Approximate values from a learned model for materials that may not exist:

ML-r²SCAN+U and HSE06 run on orthorhombic KInO(AsO₄) (P2₁2₁2₁) finished: highest polar longitudinal frequency = 968 cm-1
ML-r²SCAN and r²SCAN+rVV10 run on monoclinic Ba₃Mg₂CaTe₆ (C2/m) finished: highest polar longitudinal frequency = 229 cm-1
ML-r²SCAN and r²SCAN+rVV10 run on trigonal RbH₃Se₂ (P3̄m1) finished: highest polar longitudinal frequency = 2308 cm-1
ML-r2SCAN run on Pb2ZrTiO6 (I41) finished: highest polar longitudinal frequency = 763 cm-1
ML-r²SCAN and r²SCAN+rVV10 run on BiSbS3 (R3m) finished: highest polar longitudinal frequency = 288 cm-1
ML-r2SCAN run on orthorhombic Mg₂SnSe₃F₂ (Pnma) finished: highest polar longitudinal frequency = 440 cm-1
ML-r2SCAN run on tetragonal CaB₂C₂ (I4/mcm) finished: highest polar longitudinal frequency = 1261 cm-1
ML-r2SCAN run on hexagonal Ba₄Zn₃F₁₄ (P6̄2m) finished: highest polar longitudinal frequency = 478 cm-1